Calculated results with some random noise added

monoclinic HfO2 (space group P21/c), C on O's site next to In on Hf's site | approximate HSE06 | binding energy (positive if they attract) (C_O(+4) + In_Hf(-1) → C_O–In_Hf(+3)) 1.32 eV
4H-SiC, one Al atom in place of a host Si atom as a nearest neighbour of a single Be atom replacing Si | approximate HSE06 | stabilization energy of the pair in Al_Si(-1) + Be_Si(-1) → Al_Si–Be_Si(-2) -0.26 eV
θ-Al2O3 (space group C2/m), Ga in place of one Al atom next to the Al vacancy | approximate HSE06 | E(+1/0) − E_VBM 0.31 eV